# Predictions of a model fitted to DFT for known or invented materials (not first-principles results)

[ML-r2SCAN+rVV10] Cs2Gd2In2S [I4/mmm]: imaginary relative permittivity (2nk) at 633 nm = 11.1
[ML-r2SCAN+rVV10] CuNi12Sb4As2 [P2/m]: ε2^inter(1.25 eV) = 31.0
[ML-r2SCAN] K2BaBe2F8 [R-3m]: C13 = 31 GPa
[ML-r2SCAN] Yb3HfFe6SiC5 [P1]: Poisson's ratio = 0.275
[ML-r2SCAN] Ti3Ge2O2 [R-3m]: reflectivity at 633 nm = 52.0 %
[ML-r2SCAN+rVV10 shifted to the HSE06 gap] K3Sn5Br3F10 [Cmcm]: RI at 589 nm = 1.96
[ML-r2SCAN] Ta6Ti5Al [Immm]: Fermi velocity vF (rms) = 2.20 ×10⁵ m/s
[ML-r2SCAN] NaTi9S16 [P-3m1]: volume-specific absorption cross-section σ_abs/V of a small sphere in H₂O (700–1350 nm) = 5.07 μm²/μm³
[ML-r2SCAN] LiRhO2 [R-3m]: VB1–VB2 splitting = 0.317 eV
[ML-r2SCAN] Mg6Ag7 [P1]: reflectivity at 633 nm = 79.4 %
[ML-r2SCAN] Sc3Nb3Mo2C2N4 [P4/nmm]: ratio of bulk to shear moduli (K/G) = 1.55
[ML-r2SCAN+rVV10] SbSiS3 [R-3]: C11 = 79 GPa
[ML-HSE06] C9H7TeN2O [P-1]: estimated fundamental gap including spin–orbit effects = 1.60 eV
[ML-r2SCAN] LaAsAl2O6 [Imm2]: maximum longitudinal piezoelectric voltage coefficient = 63 mV m/N
[ML-r2SCAN+rVV10 and r2SCAN] ScSb3Te6 [R-3m]: centre of the most intense infrared absorption band = 97 cm⁻¹
[ML-r2SCAN] La4Rh3Au [Pmm2]: ε2^inter(1.5 eV) = 26.7